# Properties predicted by machine learning (not calculations)

[ML-r²SCAN] melt-quenched amorphous Zr-B-Ti (20 at.% B and 15 at.% Ti, balance Zr) (remark: a learned potential made the glass): mean coordination = 11.7
[ML-r2SCAN+rVV10] glassy Se-Ga-Ge (39 at.% Ga and 21 at.% Ge, balance Se) (remark: a learned potential made the glass): mean coordination = 3.5
[ML-r2SCAN+rVV10] glassy Te-Ge-Sn-Si (12 at.% Ge, 10 at.% Sn and 8 at.% Si, balance Te) (remark: a learned potential made the glass): mean coordination = 2.7
[ML-r2SCAN+rVV10] glassy Nb-H-Pd (30 at.% H and 15 at.% Pd, balance Nb, 2.053 g/cc) (remark: a learned potential made the glass; the potential biases the coordination): mean coordination = 8.4
[ML-r²SCAN] melt-quenched amorphous Co-P-Fe (30 at.% P and 24 at.% Fe, balance Co) (remark: a learned potential made the glass): mean coordination = 11.6
[ML-r²SCAN] amorphous Fe76B15W9 (remark: a learned potential made the glass): mean coordination = 12.3
[ML-r²SCAN] glassy Si-Zr-B (27 at.% Zr and 13 at.% B, balance Si) (remark: a learned potential made the glass): mean coordination = 9.0
[ML-r²SCAN] melt-quenched amorphous Fe-Re-B (15 at.% Re and 13 at.% B, balance Fe) (remark: a learned potential made the glass): mean coordination = 12.3
[ML-r²SCAN] amorphous Fe57Ta22B9Si12 (remark: a learned potential made the glass): mean coordination = 12.2
[ML-r2SCAN+rVV10] glassy Se-Ge-Al (21 at.% Ge and 13 at.% Al, balance Se) (remark: a learned potential made the glass): mean coordination = 2.9
[ML-r²SCAN] melt-quenched amorphous Co-Lu-P (28 at.% Lu and 6 at.% P, balance Co) (remark: a learned potential made the glass): mean coordination = 11.8
[ML-r²SCAN] melt-quenched amorphous Zr-Zn-Co (43 at.% Zn and 8 at.% Co, balance Zr) (remark: a learned potential made the glass): mean coordination = 12.1
[ML-r2SCAN+rVV10] glassy P-Te-Ge (33 at.% Te and 10 at.% Ge, balance P) (remark: a learned potential made the glass): mean coordination = 2.7
[ML-r2SCAN+rVV10] glassy Si-Se (49 at.% Se, balance Si) (remark: a learned potential made the glass): mean coordination = 3.0
[ML-r2SCAN+rVV10] amorphous As5S82Zn13 (remark: a learned potential made the glass): mean coordination = 2.4
[ML-r2SCAN+rVV10] glassy Ge-Sb-Hf (30 at.% Sb and 22 at.% Hf, balance Ge) (remark: a learned potential made the glass): mean coordination = 6.3